Machine-learning estimates, not calculations

{"formula": "monoclinic HfO2", "sg": "P21/c", "case": "complex of Mn at a Hf site and substitutional N on the O sublattice", "xc": "ML-estimated HSE06", "association energy for Mn_Hf(0) + N_O(+4) → Mn_Hf–N_O(+4) [eV]": 1.44}
{"formula": "4H-SiC", "sg": "P63mc", "case": "complex of Ge substituting for C and a Be interstitial", "xc": "ML-estimated HSE06", "remark": "shallow levels aren't counted", "transition level above valence band (+2/0) [eV]": 2.07}